# Neural-network predictions for known or invented materials

ML-r2SCAN+rVV10 run on monoclinic ordered AgCd2Ga0.875Al0.125S4 (space group Cm) (remark: without LO-TO splitting) finished: highest optical phonon frequency at Γ = 394 cm-1
ML-DFT-r2SCAN run on rhombohedral NaBa2PuO6 (space group R3m) finished: K0 = 75 GPa